ML estimates for real and hypothetical materials (not calculations)

| formula | theory | remark | predicted Tauc gap [eV] |
|---|---|---|---|
| amorphous Ti37Se38S25 | ML-r2SCAN with HSE06's shift | a learned potential made the glass; this method failed a lab check | 1.9 |
| amorphous W35Pb34Zn31 oxide | ML-r2SCAN with HSE06's shift | a learned potential made the glass; this method failed a lab check | 3.8 |
| a-Si-B-Li-O (cation ratio Si:B:Li = 49:28:23) | ML-r2SCAN with HSE06's shift | a learned potential made the glass; this method failed a lab check | 7.3 |
| amorphous P-doped CaO (24 cation % P) | ML-r2SCAN with HSE06's shift | a learned potential made the glass; this method failed a lab check | 5.5 |
| amorphous Co84Hf11Si5 oxide | ML-r2SCAN with HSE06's shift | a learned potential made the glass; this method failed a lab check | 3.8 |
| a-(Si0.78Zr0.22)O2 | ML-r2SCAN with HSE06's shift | a learned potential made the glass; this method failed a lab check | 6.0 |
| amorphous Ge57W5Se38 | ML-r2SCAN with HSE06's shift | a learned potential made the glass; this method failed a lab check | 0.7 |
| amorphous Al55Si41Zr4 oxide | ML-r2SCAN with HSE06's shift | a learned potential made the glass; this method failed a lab check | 5.9 |
| amorphous W64Nb36 oxide | ML-r2SCAN with HSE06's shift | a learned potential made the glass; this method failed a lab check | 4.0 |
| amorphous B57As43 oxide | ML-r2SCAN with HSE06's shift | a learned potential made the glass; this method failed a lab check | 5.5 |
| amorphous P33Hf29W21Y17 oxynitride with 50% N | ML-r2SCAN with HSE06's shift | a learned potential made the glass; this method failed a lab check | 3.4 |
| a-Zr-La-Pb-P-O (cation ratio Zr:La:Pb:P = 59:18:15:8) | ML-r2SCAN with HSE06's shift | a learned potential made the glass; this method failed a lab check | 4.3 |
| a-Al-La-Si-O (cation ratio Al:La:Si = 67:21:12) | ML-r2SCAN with HSE06's shift | a learned potential made the glass; this method failed a lab check | 6.3 |
| amorphous Hf38Te37Y25 oxide | ML-r2SCAN with HSE06's shift | a learned potential made the glass; this method failed a lab check | 4.0 |
| a-La-Zr-Hf-O (cation ratio La:Zr:Hf = 48:30:22) | ML-r2SCAN with HSE06's shift | a learned potential made the glass; this method failed a lab check | 5.3 |
| amorphous W46Hf42Mo12 oxide | ML-r2SCAN with HSE06's shift | a learned potential made the glass; this method failed a lab check | 4.1 |
| amorphous Si49La42Ge9 oxide | ML-r2SCAN with HSE06's shift | a learned potential made the glass; this method failed a lab check | 6.2 |
| a-Y-Si-W-O (cation ratio Y:Si:W = 42:37:21) | ML-r2SCAN with HSE06's shift | a learned potential made the glass; this method failed a lab check | 4.6 |
| amorphous La52Bi34Pb14 oxide | ML-r2SCAN with HSE06's shift | a learned potential made the glass; this method failed a lab check | 3.1 |
| a-Ga-Ti-O (cation ratio Ga:Ti = 65:35) | ML-r2SCAN with HSE06's shift | a learned potential made the glass; this method failed a lab check | 4.3 |
| amorphous yttrium-germanium-tellurium (18 at.% Y, 37 at.% Ge and 45 at.% Te) | ML-r2SCAN with HSE06's shift | a learned potential made the glass; this method failed a lab check | 0.8 |
| a-Ta-Ba-Ge-Si-O (cation ratio Ta:Ba:Ge:Si = 63:17:12:8) | ML-r2SCAN with HSE06's shift | a learned potential made the glass; this method failed a lab check | 4.9 |
| amorphous La59N17Zr14Sc10 oxide | ML-r2SCAN with HSE06's shift | a learned potential made the glass; this method failed a lab check | 4.2 |
| a-P19Al14.9O58.1N7.9 | ML-r2SCAN with HSE06's shift | a learned potential made the glass; this method failed a lab check | 6.4 |